According to ML-DFT-r2SCAN, Mg2WO5 [Cmcm, No. 63] has an effective mass of electrons of 1.72 mₑ.
At the ML-DFT-r2SCAN level, CuH19C20BrN7 [P-1, No. 2] (remark: without LO-TO splitting) shows a highest Γ-point phonon frequency of 3308 cm⁻¹.
At the ML-r2SCAN+rVV10 with HSE06 band edges level, a NaCl-type KH(100)/zircon-type ZrSiO4(100) stack shows a valence band offset ΔEv (positive if lower in ZrSiO4) of 2.38 eV.
According to ML-DFT-PBEsol, SrMgZr2Re2Si2 [I4mm, No. 107] has a ρ(300 K) of 40.9 uOhm cm.
According to ML-DFT-r2SCAN, Ba in Cu at 750 K has a segregation free energy at grain boundaries (ΔF_seg) of -2.28 eV.
At the ML-r2SCAN+rVV10 level, LiCd2Al5Te10 [P1, No. 1] shows a bulk elastic modulus of 31.9 GPa.
At the ML-DFT-r2SCAN level, Y4IrSn3 [Pmm2, No. 25] shows a predicted electronic band gap of 0.00 eV.
At the ML-r2SCAN+rVV10 level, B8H4Cu3N7 [C2/c, No. 15] shows an E_f of -0.65 eV/atom.
According to ML-r2SCAN+rVV10, Bi2TeSe2(1 0 0) [Pnma, No. 62] has an ionisation energy of 5.32 eV.
According to ML-r2SCAN+rVV10 with HSE06 band edges, Mo-site Gd (Gd_Mo) in Mo2SeO3 [P3m1, No. 156] (remark: further charges may be stable; 4f levels left out) has a (0/-1) level relative to the valence band maximum of 0.25 eV.
At the ML-DFT-r2SCAN level, a neutral O vacancy in Y2Cu(WO4)2(TeO3)2 [P-1] (O-rich) shows an E_form of 2.92 eV.
At the ML-DFT-r2SCAN level, Ti4AuSn4 [I-42m, No. 121] shows an unscreened plasma frequency of 1.84 eV.